Neural-network predictions for real and hypothetical materials (not simulated directly):

Compound  Space group  System  Theory  Remark  Result
monoclinic Mn<sub>3</sub>SrO<sub>4</sub>  No. 7  -  ML-r²SCAN+U  -  m<sub>e</sub>* 0.42 mₑ
tetragonal NiV<sub>9</sub>Mn<sub>2</sub>O<sub>28</sub>  No. 136  -  ML-r²SCAN+rVV10  -  predicted electronic band gap 0.00 eV
Rh  Fm-3m  dilute S solute  ML-r²SCAN  -  ΔH<sub>sol</sub> (elemental solute reference) 1.07 eV
crystalline Pt<sub>3</sub>Al/ZrO<sub>2</sub> gate stack  -  -  ML-r²SCAN  a learned potential made the glass; this method failed a lab check  eWF 4.84 eV
cubic Re<sub>4</sub>Nb<sub>3</sub>Zr  No. 229  -  ML-PBEsol+SOC  -  resistivity ρ at 300 K 5.6 μΩ-cm
P4/mmm Sr2Nb5O9(001) on Pmc21 AlGaN2(010) [wurtzite (10-10)]  -  -  ML-r²SCAN+rVV10  this method failed a lab check  work of separation 1.52 J/m^2
IrSi(010) [Pnma] on Er<sub>2</sub>O<sub>2</sub>Se(0001) [P-3m1]  -  -  ML-r²SCAN+rVV10  this method failed a lab check  work of separation 1.44 J/m^2
tetragonal InPd<sub>6</sub>W  No. 123  -  ML-r²SCAN  -  ħω_p 2.94 eV
orthorhombic W<sub>4</sub>Mo<sub>10</sub>V<sub>7</sub>Nb<sub>3</sub>  No. 65  -  ML-r²SCAN  -  predicted electronic band gap 0.00 eV
hexagonal Hf<sub>3</sub>InN<sub>2</sub>  No. 194  (10-10)-oriented surface  ML-r²SCAN  -  surface energy σ 1.65 J/m^2
In<sub>0.375</sub>Al<sub>0.1875</sub>Ga<sub>0.4375</sub>As/Al<sub>0.625</sub>Ga<sub>0.375</sub>As<sub>0.5</sub>Sb<sub>0.5</sub> heterojunction on GaAs(001)  -  -  ML-HSE06+SOC  this method failed a lab check  CBM of Al<sub>0.625</sub>Ga<sub>0.375</sub>As<sub>0.5</sub>Sb<sub>0.5</sub> relative to In<sub>0.375</sub>Al<sub>0.1875</sub>Ga<sub>0.4375</sub>As 0.33 eV
monoclinic ScLa<sub>3</sub>B<sub>2</sub>O<sub>9</sub>  No. 6  hydrogen interstitial defect, in the growth environment that most promotes this defect  ML-r²SCAN with HSE06 band edges  further charges may be stable  formation energy for E<sub>F</sub> in the middle of the band gap 1.05 eV
NiSi<sub>2</sub>(111)/1L PtSe<sub>2</sub> contact  -  -  ML-r²SCAN+rVV10 with HSE06 band edges  this method failed a lab check  Schottky barrier height for electrons 0.81 eV
In<sub>0.875</sub>Ga<sub>0.125</sub>As/In<sub>0.5</sub>Ga<sub>0.5</sub>As<sub>0.75</sub>Sb<sub>0.25</sub> heterojunction on Hg<sub>0.125</sub>Mg<sub>0.875</sub>Se(001)  -  -  ML-HSE06+SOC  this method failed a lab check  CBM of In<sub>0.5</sub>Ga<sub>0.5</sub>As<sub>0.75</sub>Sb<sub>0.25</sub> relative to In<sub>0.875</sub>Ga<sub>0.125</sub>As 0.25 eV
cubic Ga<sub>4</sub>Ni<sub>4</sub>Sr<sub>3</sub>  No. 217  -  ML-r²SCAN  -  shear elastic modulus 39.8 GPa
hexagonal MgYGe  No. 189  Ge–Mg antisite pair, charge: 0  ML-r²SCAN  -  formation energy of a pair of neighbouring anti-site defects 2.11 eV
MnGa2BAsS4  Cmc21  C on B's site  ML-DD-RSH-CAM  further charges may be stable  ε(+/0) − E<sub>v</sub> 1.59 eV
hexagonal BeO  No. 186  lithium interstitial defect  an ML model of the study of a defect (r²SCAN, against HSE06's band edges)  further charges may be stable  defect formation energy for a midgap Fermi level, minimized over the allowed atomic chemical potentials 2.16 eV
YPO4  I41/amd  Zr on Y's site  ML-HSE  further charges may be stable  ε(+/0) − E<sub>v</sub> 5.17 eV
tetragonal VBiO<sub>4</sub>  No. 121  (1 0 2)-oriented surface  ML-r²SCAN  -  valence band maximum below the vacuum level 7.13 eV
triclinic Pb<sub>2</sub>InTh<sub>3</sub>Cs<sub>6</sub>Cl<sub>23</sub>  No. 2  (0 1 -1)-oriented surface  ML-r²SCAN+rVV10  -  surface energy σ 0.19 J/m^2
tetragonal ordered Ta<sub>1.5</sub>Nb<sub>0.5</sub>GaMo<sub>3</sub>  No. 123  -  ML-r²SCAN  -  ħω_p 4.56 eV
ZnSi4W3C2N8  P63/mmc  -  ML-r²SCAN  -  static relative permittivity 12.9
orthorhombic Rh<sub>4</sub>Ge<sub>3</sub>  No. 62  -  ML-r²SCAN, quasi-harmonic to first order  -  r²SCAN orientation-averaged coefficient of linear thermal expansion at room temperature 10.3 ×10⁻⁶ K⁻¹
triclinic C<sub>14</sub>H<sub>17</sub>ClN<sub>2</sub>OS<sub>2</sub>  No. 2  -  ML-HSE  -  predicted electronic band gap 3.71 eV
Ta3Au on GaN(0001)  -  -  ML-r²SCAN with HSE06 band edges  this method failed a lab check  Schottky barrier height for electrons 0.41 eV
Pd<sub>2</sub>Si/4H-SiC(000-1) contact  -  -  ML-r²SCAN  -  interface energy per unit area 1.83 J/m^2
Dy/AlN(000-1) contact  -  -  ML-r²SCAN with HSE06 band edges  this method failed a lab check; 4f levels left out  Schottky barrier height for electrons 2.03 eV
Li2BaSrAsP  P21  (100) surface  ML-r²SCAN+rVV10  -  valence band maximum below the vacuum level 3.02 eV
hexagonal BiTePd<sub>2</sub>O  No. 174  -  ML-r²SCAN  -  predicted electronic band gap 0.00 eV
tetragonal KBBr<sub>4</sub>  No. 137  -  ML-r²SCAN  -  ε<sub>inf</sub> 2.89